Task: estimate the ML-r²SCAN with HSE06's shift result for a-HfSiBON (16.1 at.% Hf, 11.3 at.% Si, 10.1 at.% B, 47.5 at.% O and 15 at.% N) (remark: a learned potential made the glass; this method failed a lab check).
Answer: estimated Eg (Tauc) 4.46 eV

Q: What does ML-r²SCAN with HSE06's shift give for a-Se-Sb-Ge (24 at.% Sb and 13 at.% Ge, balance Se) (remark: a learned potential made the glass; this method failed a lab check)?
A: The estimated Eg (Tauc) is 1.61 eV.